# Properties predicted by machine learning for possibly hypothetical materials (not simulated directly)

Ca2YPt4Ga3 (space group P-4m2) by ML-r²SCAN => estimated band gap 0.00 eV
Ti<sub>2</sub>CoIr<sub>9</sub> (space group P4/mmm) by ML-r²SCAN => formation energy -0.48 eV per atom
Na(110)/KBr(110) by ML-r2SCAN+rVV10 with HSE06 band edges => electron barrier 0.94 eV
Na3TeI (space group R3) by ML-r2SCAN+rVV10 => hole mass 2.89 m_e
BiSb (bismuth antimonide) (space group I4mm), (112) face by ML-r2SCAN+rVV10 => work function 4.19 eV
rhombohedral Ti<sub>5</sub>Al<sub>2</sub>C<sub>3</sub>(0001)/hexagonal GdInO<sub>3</sub>(10-10) interface by ML-r2SCAN+rVV10 with HSE06 band edges (remark: this method failed a lab check; 4f levels left out) => electron barrier 0.26 eV
WO2F2 (space group Fmmm) by ML-r2SCAN+rVV10 => mean electron effective mass 0.74 electron masses
GdZrGa<sub>2</sub>Pd<sub>5</sub>Au<sub>7</sub> (space group P1) by ML-r²SCAN => bulk modulus 142 GPa
TlLa3O6 (space group Fm-3m) by ML-r²SCAN => mean lattice thermal conductivity with one isotope of each element at 300 K by the Boltzmann equation in r2SCAN 5.4 W/(m K)
hexagonal strontium aluminate (space group P6<sub>3</sub>), F-on-O substitution (F<sub>O</sub>), Δμ at the growth limit of lowest defect ΔH<sub>f</sub> by ML-r2SCAN with HSE06 band edges (remark: further charges may be stable) => formation energy with Fermi level in mid gap -0.21 eV
antifluorite Na<sub>2</sub>O(111) on rhombohedral YOF(01-12), lattice match 2 by ML-r2SCAN+rVV10 (remark: this method failed a lab check) => work of separation 0.50 J/m²
a-(Al<sub>2</sub>O<sub>3</sub>)<sub>0.377</sub>(WO<sub>3</sub>)<sub>0.361</sub>(P<sub>2</sub>O<sub>5</sub>)<sub>0.139</sub>(Ga<sub>2</sub>O<sub>3</sub>)<sub>0.123</sub> by ML-r2SCAN with HSE06's shift (remark: a learned potential made the glass; this method failed a lab check) => estimated Tauc gap 4.49 eV
1L h-BN on a HfSiS electrode by ML-r2SCAN+rVV10 => unrelaxed work of separation 0.28 J/m²
Li<sub>2</sub>PuBr<sub>6</sub> (space group P-31m) by ML-r2SCAN+rVV10 => mean electron effective mass 18.1 electron masses
a-(SiO<sub>2</sub>)<sub>0.75</sub>(Na<sub>2</sub>O)<sub>0.136</sub>(BaO)<sub>0.114</sub> by ML-r2SCAN+rVV10 (remark: a learned potential made the glass) => formation energy -2.90 eV/atom
ZnZrO<sub>3</sub> (zinc zirconate) (space group Pnma) by ML-r²SCAN => mean linear thermal expansion at 300 K 8.2 ppm/K